Estimates for ideal, clean interfaces

* monoclinic NbAs₂(001)/hexagonal MnSb(101̄0) stack: estimated r2SCAN+rVV10 work of separation 1.89 J/m²